Estimates, from a fitted model

Columns: ML-estimated volume per atom [Å³/atom]; ML-estimated enthalpy of formation [eV/atom]; ML-estimated melting point T_m [kelvin]; ML-estimated bulk modulus [GPa]
Ba3ScTaS7 (Pnma): 25.4 -2.0 1732 56
Rb2NaNdB2O6: 14.74 -2.7 1411 63
Al3AsSe3: 24.0 -1.0 1499 45.1
O7Si2Sm4Te3: 17.45 -3.0 1888 95
Li2Ba5Si4P6O29: 12.98 -3.1 1528 81
Hg2ZnS3: 23.2 -0.48 1208 63
Te3H2OF12: 13.80 -1.9 460 21.3
ZrAg2Se3: 23.0 -0.8 1180 48.0
FeMgKAs2O8: 13.81 -1.9 1284 59
InLiP2O7: 12.18 -2.5 1464 76
Zn11Ge2As10: 20.4 -0.25 1195 67
GaFeEu3O7: 12.85 -2.9 1896 150
K2CaV2O8·2H2O: 12.96 -2.1 891 34.2
TbPRuTe: 20.8 -1.1 1747 96
Mg3Ca6Si6O5: 17.82 -1.7 1528 76
Pd2EuO5: 12.06 -1.5 1571 167
CuH4CAsO4: 10.45 -0.8 567 26.8
MgBF5: 12.24 -3.4 738 35.0
NiPrSeO: 17.14 -2.0 1655 88
FeC4NO5: 15.89 -0.9 760 28.6
TiCsPO5: 14.70 -2.9 1406 80
BaVSi4O10: 13.82 -3.1 1722 97
YLiK2Cl6: 26.4 -2.4 911 21.5
N4O4Rh2Si3Sr: 12.72 -1.6 1701 122
H8CdI2O10: 11.22 -0.77 587 25.1
In4Zn2Tm5: 24.4 -0.53 1343 65
Sr3SiCl2O4: 18.06 -3.2 1739 65
Cu3Si2IO (No. 4): 18.16 -0.49 1068 51
K0.1TeAu0.9BrO3: 19.06 -0.72 705 29.9
ErV2: 18.75 0.01 1522 89
LaCa2BrO3: 17.88 -3.3 2002 71
GaNb3Rb2Si6O22: 14.28 -2.9 1638 80